Rough figures, taken from calculations and perturbed at random

Q: What does approximate hybrid DFT (HSE06) give for In on Hf's site next to interstitial H in monoclinic HfO2 (P21/c)?
A: The binding energy (positive if they attract) (between neutral defects) is 5.03 eV.